# Estimates from a network trained on simulations for materials that may not exist

Crystal	Symmetry	Case	Method	Remark	Result
LaY6Pu3As10Se	C2	(201) surface	ML-RPBE	-	ΔE_H (RPBE) 0.0 eV
BaSiB2O6	No. 148	-	ML-DFT-r2SCAN	-	ε(0) 10
Rh2ZnMo	No. 139	-	ML-DFT-r2SCAN	-	shear modulus 94 GPa
junction between Ga0.875In0.125As and Ga0.875Al0.125As on InP(001)	-	-	ML-HSE06 + SOC	this method failed a lab check	VBM of the first layer relative to the second layer 0.0 eV
BaYBO4	Pbcm	(011) surface, from the bulk band edges	ML-DFT-r2SCAN	-	valence band maximum below the vacuum level 4.8 eV
amorphous GeTe2–Si3Ge interface	-	-	ML-r²SCAN with hybrid band edges	a learned potential made the glass; this method failed a lab check	ΔE_c (insulator relative to the semiconductor) 0.9 eV
RhTe2/1L MoS2	-	-	ML-r²SCAN+rVV10	-	ideal work of separation (unrelaxed) 0.3 J/m^2
monolayer arsenene on Mo(111)	-	-	ML-r²SCAN+rVV10	-	ideal work of separation (unrelaxed) 4.4 J/m^2
RhHf14Pd	No. 65	-	ML-DFT-r2SCAN	-	formation enthalpy -0.2 eV per atom
Y3SbTe6	No. 160	-	ML-DFT-r2SCAN	-	optical permittivity ε_opt 12
CuRhS2	R-3m	at 300 K	ML-DFT-r2SCAN	-	lattice thermal conductivity κ_pure of isotopically pure material 30 W m⁻¹ K⁻¹
SrLa2MoO6	P21/c	-	ML-r²SCAN+U and HSE06	-	ε(0) 25